Calculated results with some random noise added

Formula & Space group & System & Functional & Remark & Result \\
\hline
corundum (Al2O3) & - & Mg on Al's site next to a vacancy of Al & approximate HSE06 & Mg_Al–v_Al(+1) can rearrange into a lower defect; the host may rearrange around Mg_Al–v_Al(+1); Mg_Al–v_Al(0) can rearrange into a lower defect; Mg_Al–v_Al can rearrange into a lower defect & E(+1/0) − E_VBM 0.88 eV \\
monoclinic ZrO2 & P21/c & substitutional tantalum on the zirconium sublattice next to a missing zirconium atom & approximate HSE06 & v_Zr can rearrange into a lower defect & binding energy (positive if they attract) (Fermi level at mid-gap) 0.91 eV \\